These calculated values have been blurred a little, so none is exact

Q: What does approximate HSE06 hybrid DFT give for a W–S defect pair (W$_{\mathrm{Hf}}$–S$_{\mathrm{O}}$) in baddeleyite-type HfO$_2$ (remark: a level of S_O–W_Hf may be missing)?
A: The (+1/+2) level relative to the valence band maximum is 2.56 eV.